Compound, Space group, Method, 66 component of the elastic stiffness tensor in Voigt notation [GPa]
tetragonal RuLaSiAs, P4/nmm, ML-r²SCAN, 79.6
orthorhombic NbSb, Pnma, ML-r²SCAN, 96.8
tetragonal Sc5P4Se, I4/m, ML-r²SCAN, 68.3
monoclinic AuLiF4, C2/c, ML-r²SCAN, 17.0
monoclinic Ga4Ag3Mg2, C2/m, ML-r²SCAN, 23.0
orthorhombic Pt3RuNb4, Pmmm, ML-r²SCAN, 129.3
orthorhombic Al2Be3Mn7, Amm2, ML-r²SCAN, 105.0
cubic Zn3As2Se6, I-43m, ML-r²SCAN+rVV10, 22.1
orthorhombic AuMn2, Cmcm, ML-r²SCAN, 74.3
orthorhombic Ni2TcNb5B6, Amm2, ML-r²SCAN, 221.3
orthorhombic RhNiMo, Imm2, ML-r²SCAN, 172.8
Sr3GeN5, I4/mcm, ML-r²SCAN, 46.5